{"formula": "InZrRh₂", "sg": "No. 225", "xc": "ML-r²SCAN", "Ranganathan–Ostoja-Starzewski anisotropy index": 6}
{"formula": "TlFeBP₂O₈(OH)", "sg": "No. 14", "xc": "ML-r²SCAN+U", "Ranganathan–Ostoja-Starzewski anisotropy index": 1.1}